Surrogate-model predictions

Formula & Functional & Remark & Work of interfacial separation [J/m^2] \\
\hline
1T'-MoTe$_{2}$(001) on an AlB2-type YSi$_{2}$(11$\bar{2}$0) substrate & ML-predicted r2SCAN+rVV10 & - & 0.5 \\
cubic YPd$_{3}$(100) on a tetragonal MoSi$_{2}$(001) substrate & ML-predicted r2SCAN+rVV10 & - & 4.1 \\
tetragonal PdHg(101) on a rhombohedral GaF$_{3}$(10$\bar{1}$4) substrate & ML-predicted r2SCAN+rVV10 & this method failed a lab check: work of separation & 0.6 \\
cubic ZrRh$_{3}$(100) on a hexagonal Pt$_{2}$Si$_{3}$(0001) substrate & ML-predicted r2SCAN+rVV10 & - & 4.7 \\
cubic Co$_{2}$MnSi(111) on a hexagonal ScTe(10$\bar{1}$0) substrate & ML-predicted r2SCAN+rVV10 & - & 2 \\
orthorhombic ScGe(010) on a tetragonal BaTiO$_{3}$(110) substrate & ML-predicted r2SCAN+rVV10 & this method failed a lab check: work of separation & 1.5 \\
cubic GaN(110) on a monoclinic ZnSiO$_{3}$(110) substrate & ML-predicted r2SCAN+rVV10 & - & 1.2 \\
fcc Ni(111) on a C15 NdPt$_{2}$(111) substrate & ML-predicted r2SCAN+rVV10 & - & 3.5 \\